Formula & Space group & System & Functional & Remark & Formation energy with Fermi level at valence band top (charge -1) [eV] \\
\hline
RbNaZrO$_3$ & C2/c & nitrogen substitutional on oxygen (NO), in the growth that favours it most & ML-r2SCAN with HSE06 band edges & further charges may be stable & 4.37 \\